monoclinic Li2In2GeS6 (Cc), T = 300 K; ML-r2SCAN; lattice thermal diffusivity: 1.2 mm²/s
VH3Rh2S6 (P-1), at 300 K; ML-r2SCAN+rVV10; lattice thermal diffusivity: 3.5 mm²/s
tetragonal Y3PCl3O5 (P4/nmm), T = 300 K; ML-r2SCAN+rVV10; lattice thermal diffusivity: 0.9 mm²/s
monoclinic Cu2GePt3O9 (P2_1/c), T = 300 K; ML-r2SCAN+U; lattice thermal diffusivity: 4 mm²/s
tetragonal BaSe3 (P-42_1m), T = 300 K; ML-r2SCAN+rVV10; lattice thermal diffusivity: 0.9 mm²/s
orthorhombic Sr4CdH4S7 (Cmc2_1), T = 300 K; ML-r2SCAN+rVV10; lattice thermal diffusivity: 0.8 mm²/s
monoclinic CeMgNiSeS2 (P2_1), T = 300 K; ML-r2SCAN+rVV10; lattice thermal diffusivity: 1.1 mm²/s
orthorhombic SrCu3O4 (Cmmm), T = 300 K; ML-r2SCAN; lattice thermal diffusivity: 2.5 mm²/s
orthorhombic LiBiS2 (Pnma), T = 300 K; ML-r2SCAN+rVV10; lattice thermal diffusivity: 1.3 mm²/s
rhombohedral LiRhO2 (R-3m), T = 300 K; ML-r2SCAN; lattice thermal diffusivity: 2.3 mm²/s
BaTiOF4 (Pbcm), at 300 K; ML-r2SCAN; lattice thermal diffusivity: 0.7 mm²/s
PrSBr (P21/c), at 300 K; ML-r2SCAN+rVV10; lattice thermal diffusivity: 1.3 mm²/s
Ba2CuO2Cl2 (P-1), at 300 K; ML-r2SCAN; lattice thermal diffusivity: 1.4 mm²/s
orthorhombic SrGeAsP (I2_12_12_1), T = 300 K; ML-r2SCAN; lattice thermal diffusivity: 0.7 mm²/s
monoclinic Ag2SrIn2O5 (Cm), T = 300 K; ML-r2SCAN; lattice thermal diffusivity: 1.5 mm²/s
triclinic TeO3 (P-1), T = 300 K; ML-r2SCAN; lattice thermal diffusivity: 14 mm²/s